Learned estimates of DFT results (not calculations)

Calculations on CsScP<sub>2</sub>Se<sub>6</sub> (No. 57) with ML-r2SCAN+rVV10 yield a heat of formation of -0.88 eV/atom.